Machine-learning estimates for possibly hypothetical materials.

Calculations on KTaO3 (C2/m) with ML-r²SCAN yield an electronic permittivity of 3.50.
With ML-HSE, we obtain for Zn2SnS4 (I-4) an electronic permittivity of 5.54.